Surrogate-model predictions

Within surrogate r2SCAN+rVV10, NbPd$_{3}$(001)/Sb$_{2}$S$_{3}$(100) (remark: this method failed a lab check: work of separation) is found to have a work of separation W$_{sep}$ of 2.36 J m-2. Within surrogate r2SCAN+rVV10, Cr(110)/TiW(110) [bcc (110)] is found to have a work of separation W$_{sep}$ of 4.28 J m-2. Within surrogate r2SCAN+rVV10, rock-salt NbN(100)/CaPtO$_{3}$(010) (remark: this method failed a lab check: work of separation) is found to have a work of separation W$_{sep}$ of 1.8 J m-2. Within surrogate r2SCAN+rVV10, HfSiO$_{4}$(100)/HfGeO$_{4}$(112) is found to have a work of separation W$_{sep}$ of 2.52 J m-2. Within surrogate r2SCAN+rVV10, the Al(001)/B-terminated ScB$_{2}$(0001) interface (remark: this method has passed no lab check, and failed one on pairs that react) is found to have a work of separation W$_{sep}$ of 3.94 J m-2. Within surrogate r2SCAN+rVV10, cubic TaN(100)/FePt(001) is found to have a work of separation W$_{sep}$ of 3.52 J m-2. Within surrogate r2SCAN+rVV10, Cr(110)/AgAlSe$_{2}$(101) (remark: this method failed a lab check: work of separation) is found to have a work of separation W$_{sep}$ of 1.9 J m-2. Within surrogate r2SCAN+rVV10, Cs(100)/CsBr(110) (remark: this method failed a lab check: work of separation) is found to have a work of separation W$_{sep}$ of 0.25 J m-2. Within surrogate r2SCAN+rVV10, the Be(0001)/Mo-terminated Mo$_{3}$Si(001) interface (remark: this method has passed no lab check, and failed one on pairs that react) is found to have a work of separation W$_{sep}$ of 3.26 J m-2. RuAl(110) on La2SiO5(−101) (X1 oxyorthosilicate structure) was studied in surrogate r2SCAN+rVV10 (remark: this method failed a lab check: a work of adhesion's change between two substrates), where its work of separation W$_{sep}$ equals 1.21 J m-2. Within surrogate r2SCAN+rVV10, the NiAl(110)/CeO$_{2}$(111) interface (remark: this method failed a lab check: a work of adhesion's change between two substrates) is found to have a work of separation W$_{sep}$ of 1.56 J m-2. Sr(001) on BaO(001) (rock salt structure) was studied in surrogate r2SCAN+rVV10 (remark: this method failed a lab check: a work of adhesion's change between two substrates), where its work of separation W$_{sep}$ equals 0.57 J m-2. Within surrogate r2SCAN+rVV10, ZrN(100)/TlInSe$_{2}$(110) (remark: this method failed a lab check: work of separation) is found to have a work of separation W$_{sep}$ of 1.29 J m-2. Within surrogate r2SCAN+rVV10, Cmce Ga(100) on Fm-3m NbC(100) is found to have a work of separation W$_{sep}$ of 1.28 J m-2. LaZn$_{5}$(0001)/ZrN(100) was studied in surrogate r2SCAN+rVV10, where its work of separation W$_{sep}$ equals 1.81 J m-2. Within surrogate r2SCAN+rVV10, GdVO$_{4}$(100)/ScAlN$_{2}$(010) [wurtzite (10-10)] is found to have a work of separation W$_{sep}$ of 1.63 J m-2.